Surrogate-model predictions

* cubic NiMnSb(110) on a tetragonal SnF4(001) substrate: ML-predicted r2SCAN+rVV10 (remark: this method failed a lab check: work of separation) ideal work of separation (W_sep) 1.03 J m⁻²
* Pnma NdScO3(100) on F-43m SiGe(110): ML-predicted r2SCAN+rVV10 ideal work of separation (W_sep) 1.93 J m⁻²
* P42/nmc ZrO2(101) on Pmn21 AgCd2GaS4(110): ML-predicted r2SCAN+rVV10 ideal work of separation (W_sep) 0.63 J m⁻²
* P63/mmc BaAgSb(10-10) on P212121 Ag2GeO3(010): ML-predicted r2SCAN+rVV10 ideal work of separation (W_sep) 2 J m⁻²
* C2/c Ta6S(001) on I4/mcm Mo5Si3(101): ML-predicted r2SCAN+rVV10 ideal work of separation (W_sep) 4.86 J m⁻²
* bcc Cr(100) on a cubic KCl(100) substrate: ML-predicted r2SCAN+rVV10 (remark: this method failed a lab check: work of separation) ideal work of separation (W_sep) 0.33 J m⁻²
* Pm-3m PrCd(100) on Fm-3m YSb(100): ML-predicted r2SCAN+rVV10 ideal work of separation (W_sep) 1.41 J m⁻²
* orthorhombic Ni3B(010) on a cubic perovskite KMgH3(110) substrate: ML-predicted r2SCAN+rVV10 (remark: this method failed a lab check: work of separation) ideal work of separation (W_sep) 2.11 J m⁻²
* tetragonal TiAl(110) on a tetragonal Pt2Si(112) substrate: ML-predicted r2SCAN+rVV10 ideal work of separation (W_sep) 3.53 J m⁻²
* hexagonal AlB2(0001) on a cubic Li2Te(111) substrate: ML-predicted r2SCAN+rVV10 (remark: this method failed a lab check: work of separation) ideal work of separation (W_sep) 0.51 J m⁻²
* cubic ZrN(100) on a rutile-type IrO2(100) substrate: ML-predicted r2SCAN+rVV10 ideal work of separation (W_sep) 3.95 J m⁻²
* Fm-3m Cu(100) on C2/c BiVO4(110): ML-predicted r2SCAN+rVV10 (remark: this method failed a lab check: work of separation) ideal work of separation (W_sep) 0.99 J m⁻²